compound; symmetry; system; theory; remark; transition level ε(0/-1) measured down from the CBM [eV]
Ba4SiP4; P-42_1c; point defect P_Ba; ML-r2SCAN with HSE06 band edges; further charges may be stable; 0.44
CaAg2SiSe4; I222; interstitial H; ML-r2SCAN+rVV10 with HSE06 band edges; further charges may be stable; 0.86